Surrogate-model predictions

4H-silicon carbide, Mg-on-Si substitution complexed with an Al-on-C substitution by ML-estimated HSE06 (remark: shallow levels aren't counted) → (-/2-) charge transition level below the CBM 0.97 eV